Compound  Symmetry  Case  Method  Remark  Result
K<sub>2</sub>C<sub>6</sub>O<sub>4</sub>Br<sub>2</sub>·2H<sub>2</sub>O  P2<sub>1</sub>/c  -  ML-r2SCAN+rVV10  -  estimated E<sub>gap</sub> 1.56 eV
amorphous Si42Al31Y17Ta10 oxynitride with 28% N  -  -  ML-r2SCAN  a learned potential made the glass  form. energy -2.55 eV/atom
Al<sub>7</sub>ScN<sub>8</sub>  Cm  Cr atom occupying a Sc lattice site (Cr<sub>Sc</sub>)  ML-r2SCAN with HSE06 band edges  further charges may be stable  acceptor ionization energy (0/-1) 4.13 eV
LaNi5  P6/mmm  -  ML-r2SCAN  -  room-temperature resistivity 18.7 micro-ohm cm